Surrogate-model predictions

crystal & functional & remark & ideal work of separation [J/m2] \\
\hline
RuAl(110)/LiCl(001) interface & ML-predicted r²SCAN+rVV10 & this method failed a lab check: a work of adhesion's change between two substrates & 0.47 \\
Ir$_2$Si(100) (Pnma)/Co$_2$FeSi(100) (Fm$\bar{3}$m) & ML-predicted r²SCAN+rVV10 & - & 5.06 \\
TbHg(111) (Pm$\bar{3}$m)/Ru(10$\bar{1}$0) (P6$_3$/mmc) & ML-predicted r²SCAN+rVV10 & - & 3.73 \\
Th(111) (Fm$\bar{3}$m)/TaN(100) (Fm$\bar{3}$m) & ML-predicted r²SCAN+rVV10 & - & 2.57 \\